Approximate values: calculated results with some random noise added.

Note on Cl migration by the interstitial mechanism in TiO2 (I41/amd, anatase, charge +1): migration barrier (within the (0 0 1) plane) with approximate HSE06 is 0.73 eV.
What does approximate HSE06 give for the metastable transition level below conduction band (0/-1) of Hf on Si's site next to O on N's site in beta-Si3N4 (P63/m) (remark: the host may rearrange around Hf_Si–O_N(-1))? 2.80 eV.
According to approximate HSE06, the migration barrier (in all three dimensions) for interstitial F (F$_{i}$) diffusion in tetragonal SrTiO$_{3}$ (q = +1) (remark: r2SCAN's barrier changed by +0.56 eV from the smaller supercell to the larger, so it may not be converged in the cell's size; At the highest saddle the closed shell isn't the lowest electronic state) equals about 2.7 eV.
For a S–Si defect pair (S$_{Ge}$–Si$_{Ge}$) in diamond-cubic Ge (Fd-3m), the binding energy (positive if they attract) (between neutral defects) at the approximate HSE06 level of theory is about 0.17 eV.
The predicted electron barrier for CrO$_{2}$(110) on top of BP(110) (remark: this method failed a lab check: a barrier's change between two metals on one substrate), using approximate r2SCAN+rVV10 with HSE06 band edges, is 0.91 eV.
Property: metastable transition level below conduction band (-2/-3); system: a Ca–vacancy defect pair (Ca$_{Y}$–V$_{Y}$) in cubic Y$_{2}$O$_{3}$ (Ia-3); approximate HSE06 value: about 3.66 eV.
For a N–Zn defect pair (N$_{O}$–Zn$_{Sn}$) in rutile SnO$_{2}$, the approximate HSE06 binding energy (positive if they attract) (between neutral defects) is 1.9 eV.
